ML-HSE06 + spin-orbit coupling gives In0.125Ga0.875As0.25P0.75/Al0.5625Ga0.4375As on In0.25Ga0.75As(001) (remark: this method failed a lab check) a hole barrier from the first layer into the second of 0.1 eV.

ML-HSE06 + spin-orbit coupling predicts that the CdMgS (93.75% Cd)/InAlAs (56.25% In) interface on a (001) InP substrate (remark: this method failed a lab check) has a hole barrier from the first layer into the second of -1.2 eV.

ML-HSE06 + spin-orbit coupling gives In0.5625Ga0.4375As/CdS0.4375Se0.5625 on GaAs(001) (remark: this method failed a lab check) a hole barrier from the first layer into the second of 1.0 eV.

ML-HSE06 + spin-orbit coupling predicts that the SiGe (62.5% Ge)/SiGe (25% Ge) interface on a (001) Si substrate (remark: this method failed a lab check) has a hole barrier from the first layer into the second of 0.4 eV.

ML-HSE06 + spin-orbit coupling predicts that the CdSSe (68.75% Se)/In$_{0.4375}$Al$_{0.5625}$As$_{0.125}$Sb$_{0.875}$ interface on a (110) InSb substrate (remark: this method failed a lab check) has a hole barrier from the first layer into the second of -1.1 eV.

ML-HSE06 + spin-orbit coupling predicts that the InAs/In$_{0.25}$Al$_{0.75}$As$_{0.3125}$P$_{0.6875}$ interface on a (001) GaAs substrate (remark: this method failed a lab check) has a hole barrier from the first layer into the second of 1.0 eV.

ML-HSE06 + spin-orbit coupling gives the InAlAs (43.75% In)/In$_{0.25}$Al$_{0.75}$As$_{0.3125}$P$_{0.6875}$ interface on a (110) InP substrate (remark: this method failed a lab check) a hole barrier from the first layer into the second of 0.2 eV.

ML-HSE06 + spin-orbit coupling predicts that the GaAsP (18.75% P)/In$_{0.3125}$Ga$_{0.6875}$As$_{0.1875}$P$_{0.8125}$ interface on a (001) GaP substrate (remark: this method failed a lab check) has a hole barrier from the first layer into the second of 0.3 eV.

ML-HSE06 + spin-orbit coupling gives the HgMgSe (37.5% Hg)/InP interface on a (001) AlAs substrate (remark: this method failed a lab check) a hole barrier from the first layer into the second of -0.5 eV.

ML-HSE06 + spin-orbit coupling gives Al0.3125Ga0.6875As0.3125P0.6875/AlAs0.8125Sb0.1875 on InP(001) (remark: this method failed a lab check) a hole barrier from the first layer into the second of 0.1 eV.

ML-HSE06 + spin-orbit coupling predicts that Ge/GaP0.5625Sb0.4375 on GaAs(001) (remark: this method failed a lab check) has a hole barrier from the first layer into the second of 0.3 eV.

ML-HSE06 + spin-orbit coupling predicts that the AlAsSb (68.75% Sb)/Al$_{0.8125}$Ga$_{0.1875}$As$_{0.4375}$Sb$_{0.5625}$ interface on a (001) In$_{0.125}$Al$_{0.875}$As substrate (remark: this method failed a lab check) has a hole barrier from the first layer into the second of 0.1 eV.

ML-HSE06 + spin-orbit coupling gives the ZnCdSe (18.75% Zn)/InP interface on a (110) InAs substrate (remark: this method failed a lab check) a hole barrier from the first layer into the second of -0.5 eV.

ML-HSE06 + spin-orbit coupling predicts that In0.875Ga0.125As/InSb on InAs(001) (remark: this method failed a lab check) has a hole barrier from the first layer into the second of -0.9 eV.

ML-HSE06 + spin-orbit coupling gives the GaSb/In$_{0.375}$Al$_{0.4375}$Ga$_{0.1875}$Sb interface on a (110) InAs substrate (remark: this method failed a lab check) a hole barrier from the first layer into the second of 0.0 eV.

ML-HSE06 + spin-orbit coupling predicts that the InAs/In$_{0.6875}$Al$_{0.3125}$As$_{0.75}$Sb$_{0.25}$ interface on a (001) GaSb substrate (remark: this method failed a lab check) has a hole barrier from the first layer into the second of -0.1 eV.